Compound  Space group  Theory  Predicted E_g [eV]
Mn6Zn11NiO29  P-1, #2  ML-DFT-HSE06  1.6
Cd8HgTe4F10  Cm, #8  ML-DFT-HSE06  1.6